## In0.5625Ga0.4375As/In0.0625Al0.875Ga0.0625As on InP(001)
ML-HSE06 + SOC results
remark: this method failed a lab check
band offset VBM(In₀.₅₆₂₅Ga₀.₄₃₇₅As) − VBM(In₀.₀₆₂₅Al₀.₈₇₅Ga₀.₀₆₂₅As): 0.3 eV

## InₓGa₁₋ₓAs (x = 0.75)/Al₀.₃₇₅Ga₀.₆₂₅As₀.₅₆₂₅Sb₀.₄₃₇₅ heterojunction, strained to GaSb (001)
ML-HSE06 + SOC results
remark: this method failed a lab check
band offset VBM(In₀.₇₅Ga₀.₂₅As) − VBM(Al₀.₃₇₅Ga₀.₆₂₅As₀.₅₆₂₅Sb₀.₄₃₇₅): -0.2 eV

## InₓAl₁₋ₓAs (x = 0.5625)/GaSb heterojunction, strained to GaSb (001)
ML-HSE06 + SOC results
remark: this method failed a lab check
band offset VBM(In₀.₅₆₂₅Al₀.₄₃₇₅As) − VBM(GaSb): -0.7 eV

## In0.125Al0.6875Ga0.1875N/In0.375Al0.625N on ZnO(0001)
ML-HSE06 + SOC results
remark: this method failed a lab check
band offset VBM(In₀.₁₂₅Al₀.₆₈₇₅Ga₀.₁₈₇₅N) − VBM(In₀.₃₇₅Al₀.₆₂₅N): -0.3 eV

## In0.8125Al0.1875P/In0.125Al0.75Ga0.125As0.6875Sb0.3125 on InP(001)
ML-HSE06 + SOC results
remark: this method failed a lab check
band offset VBM(In₀.₈₁₂₅Al₀.₁₈₇₅P) − VBM(In₀.₁₂₅Al₀.₇₅Ga₀.₁₂₅As₀.₆₈₇₅Sb₀.₃₁₂₅): -0.5 eV

## InₓGa₁₋ₓAs (x = 0.875)/GaAs₁₋ₓSbₓ (x = 0.4375) heterojunction, strained to In₀.₂₅Ga₀.₇₅As (001)
ML-HSE06 + SOC results
remark: this method failed a lab check
band offset VBM(In₀.₈₇₅Ga₀.₁₂₅As) − VBM(GaAs₀.₅₆₂₅Sb₀.₄₃₇₅): -0.2 eV

## InₓGa₁₋ₓAs (x = 0.0625)/AlₓGa₁₋ₓAs (x = 0.9375) heterojunction, strained to Al₀.₄₃₇₅Ga₀.₅₆₂₅As (001)
ML-HSE06 + SOC results
remark: this method failed a lab check
band offset VBM(In₀.₀₆₂₅Ga₀.₉₃₇₅As) − VBM(Al₀.₉₃₇₅Ga₀.₀₆₂₅As): 0.6 eV

## In₀.₁₂₅Ga₀.₈₇₅As₀.₃₇₅Sb₀.₆₂₅/In₀.₅Al₀.₄₃₇₅Ga₀.₀₆₂₅As heterojunction, strained to InAs (001)
ML-HSE06 + SOC results
remark: this method failed a lab check
band offset VBM(In₀.₁₂₅Ga₀.₈₇₅As₀.₃₇₅Sb₀.₆₂₅) − VBM(In₀.₅Al₀.₄₃₇₅Ga₀.₀₆₂₅As): 0.6 eV

## AlₓGa₁₋ₓAs (x = 0.3125)/AlₓGa₁₋ₓAs (x = 0.8125) heterojunction, strained to In₀.₂₅Al₀.₇₅As (001)
ML-HSE06 + SOC results
remark: this method failed a lab check
band offset VBM(Al₀.₃₁₂₅Ga₀.₆₈₇₅As) − VBM(Al₀.₈₁₂₅Ga₀.₁₈₇₅As): 0.3 eV

## GaAs₁₋ₓPₓ (x = 0.5)/Si₀.₆₈₇₅Ge₀.₂₈₁₂₅Sn₀.₀₃₁₂₅ heterojunction, strained to Si₀.₂₅Ge₀.₇₅ (001)
ML-HSE06 + SOC results
remark: this method failed a lab check
band offset VBM(GaAs₀.₅P₀.₅) − VBM(Si₀.₆₈₇₅Ge₀.₂₈₁₂₅Sn₀.₀₃₁₂₅): -0.2 eV

## HgₓMg₁₋ₓSe (x = 0.1875)/CdS heterojunction, strained to Hg₀.₁₈₇₅Mg₀.₈₁₂₅Se (001)
ML-HSE06 + SOC results
remark: this method failed a lab check
band offset VBM(Hg₀.₁₈₇₅Mg₀.₈₁₂₅Se) − VBM(CdS): 0.1 eV

## In0.25Ga0.75As0.25Sb0.75/Al0.375Ga0.625Sb on GaSb(001)
ML-HSE06 + SOC results
remark: this method failed a lab check
band offset VBM(In₀.₂₅Ga₀.₇₅As₀.₂₅Sb₀.₇₅) − VBM(Al₀.₃₇₅Ga₀.₆₂₅Sb): 0.1 eV

## In₀.₆₂₅Al₀.₀₆₂₅Ga₀.₃₁₂₅As/In₀.₄₃₇₅Al₀.₅₆₂₅As₀.₅P₀.₅ heterojunction, strained to In₀.₆₂₅Al₀.₃₇₅As (001)
ML-HSE06 + SOC results
remark: this method failed a lab check
band offset VBM(In₀.₆₂₅Al₀.₀₆₂₅Ga₀.₃₁₂₅As) − VBM(In₀.₄₃₇₅Al₀.₅₆₂₅As₀.₅P₀.₅): 0.3 eV

## Ge/GaAs₁₋ₓPₓ (x = 0.0625) heterojunction, strained to GaAs (001)
ML-HSE06 + SOC results
remark: this method failed a lab check
band offset VBM(Ge) − VBM(GaAs₀.₉₃₇₅P₀.₀₆₂₅): 0.6 eV

## AlAs₁₋ₓSbₓ (x = 0.625)/InₓAl₁₋ₓAs (x = 0.4375) heterojunction, strained to Ge (110)
ML-HSE06 + SOC results
remark: this method failed a lab check
band offset VBM(AlAs₀.₃₇₅Sb₀.₆₂₅) − VBM(In₀.₄₃₇₅Al₀.₅₆₂₅As): 0.6 eV

## GaAs0.6875P0.3125/Ge on GaAs(001)
ML-HSE06 + SOC results
remark: this method failed a lab check
band offset VBM(GaAs₀.₆₈₇₅P₀.₃₁₂₅) − VBM(Ge): -0.7 eV

## InSb/AlAs₁₋ₓSbₓ (x = 0.9375) heterojunction, strained to In₀.₉Ga₀.₁As (110)
ML-HSE06 + SOC results
remark: this method failed a lab check
band offset VBM(InSb) − VBM(AlAs₀.₀₆₂₅Sb₀.₉₃₇₅): 0.8 eV

## Si0.90625Sn0.09375/Si0.875Sn0.125 on Si0.15625Ge0.84375(001)
ML-HSE06 + SOC results
remark: this method failed a lab check
band offset VBM(Si₀.₉₀₆₂₅Sn₀.₀₉₃₇₅) − VBM(Si₀.₈₇₅Sn₀.₁₂₅): 0.0 eV

## Al0.25Ga0.75N/In0.1875Al0.8125N on Al0.1875Ga0.8125N(0001)
ML-HSE06 + SOC results
remark: this method failed a lab check
band offset VBM(Al₀.₂₅Ga₀.₇₅N) − VBM(In₀.₁₈₇₅Al₀.₈₁₂₅N): 0.1 eV

## In0.3125Al0.3125Ga0.375Sb/Al0.625Ga0.375As0.1875Sb0.8125 on GaSb(001)
ML-HSE06 + SOC results
remark: this method failed a lab check
band offset VBM(In₀.₃₁₂₅Al₀.₃₁₂₅Ga₀.₃₇₅Sb) − VBM(Al₀.₆₂₅Ga₀.₃₇₅As₀.₁₈₇₅Sb₀.₈₁₂₅): 0.3 eV

## Si0.46875Ge0.53125/ZnS0.25Se0.625Te0.125 on Si(110)
ML-HSE06 + SOC results
remark: this method failed a lab check
band offset VBM(Si₀.₄₆₈₇₅Ge₀.₅₃₁₂₅) − VBM(ZnS₀.₂₅Se₀.₆₂₅Te₀.₁₂₅): 0.9 eV

## InₓGa₁₋ₓSb (x = 0.75)/InₓAl₁₋ₓSb (x = 0.4375) heterojunction, strained to AlAs₀.₁₂₅Sb₀.₈₇₅ (001)
ML-HSE06 + SOC results
remark: this method failed a lab check
band offset VBM(In₀.₇₅Ga₀.₂₅Sb) − VBM(In₀.₄₃₇₅Al₀.₅₆₂₅Sb): 0.3 eV

## ZnTe/Zn0.0625Cd0.9375Se on In0.25Ga0.75As(001)
ML-HSE06 + SOC results
remark: this method failed a lab check
band offset VBM(ZnTe) − VBM(Zn₀.₀₆₂₅Cd₀.₉₃₇₅Se): 1.0 eV

## InₓGa₁₋ₓP (x = 0.0625)/AlAs₁₋ₓPₓ (x = 0.0625) heterojunction, strained to GaP (110)
ML-HSE06 + SOC results
remark: this method failed a lab check
band offset VBM(In₀.₀₆₂₅Ga₀.₉₃₇₅P) − VBM(AlAs₀.₉₃₇₅P₀.₀₆₂₅): -0.1 eV

## AlAs₁₋ₓSbₓ (x = 0.4375)/GaP heterojunction, strained to GaSb (001)
ML-HSE06 + SOC results
remark: this method failed a lab check
band offset VBM(AlAs₀.₅₆₂₅Sb₀.₄₃₇₅) − VBM(GaP): -0.2 eV

## CdSe/In0.125Ga0.875As0.3125Sb0.6875 on In0.125Ga0.875Sb(110)
ML-HSE06 + SOC results
remark: this method failed a lab check
band offset VBM(CdSe) − VBM(In₀.₁₂₅Ga₀.₈₇₅As₀.₃₁₂₅Sb₀.₆₈₇₅): -1.4 eV

## ZnSe0.75Te0.25/Zn0.6875Mg0.3125Te on GaAs(001)
ML-HSE06 + SOC results
remark: this method failed a lab check
band offset VBM(ZnSe₀.₇₅Te₀.₂₅) − VBM(Zn₀.₆₈₇₅Mg₀.₃₁₂₅Te): -0.6 eV

## In0.9375Ga0.0625P/GaP0.25Sb0.75 on GaAs0.4375Sb0.5625(110)
ML-HSE06 + SOC results
remark: this method failed a lab check
band offset VBM(In₀.₉₃₇₅Ga₀.₀₆₂₅P) − VBM(GaP₀.₂₅Sb₀.₇₅): -0.9 eV

## Ge/Si₁₋ₓGeₓ (x = 0.71875) heterojunction, strained to Si₀.₅₉₃₇₅Ge₀.₄₀₆₂₅ (001)
ML-HSE06 + SOC results
remark: this method failed a lab check
band offset VBM(Ge) − VBM(Si₀.₂₈₁₂₅Ge₀.₇₁₈₇₅): 0.3 eV

## InₓGa₁₋ₓN (x = 0.1875)/AlₓGa₁₋ₓN (x = 0.25) heterojunction, strained to AlN (0001)
ML-HSE06 + SOC results
remark: this method failed a lab check
band offset VBM(In₀.₁₈₇₅Ga₀.₈₁₂₅N) − VBM(Al₀.₂₅Ga₀.₇₅N): 0.5 eV

## CdS₁₋ₓTeₓ (x = 0.875)/HgₓMg₁₋ₓTe (x = 0.6875) heterojunction, strained to CdTe (001)
ML-HSE06 + SOC results
remark: this method failed a lab check
band offset VBM(CdS₀.₁₂₅Te₀.₈₇₅) − VBM(Hg₀.₆₈₇₅Mg₀.₃₁₂₅Te): -0.2 eV

## AlₓGa₁₋ₓN (x = 0.4375)/MgₓZn₁₋ₓO (x = 0.375) heterojunction, strained to Mg₀.₃₁₂₅Zn₀.₆₈₇₅O (0001)
ML-HSE06 + SOC results
remark: this method failed a lab check
band offset VBM(Al₀.₄₃₇₅Ga₀.₅₆₂₅N) − VBM(Mg₀.₃₇₅Zn₀.₆₂₅O): 0.1 eV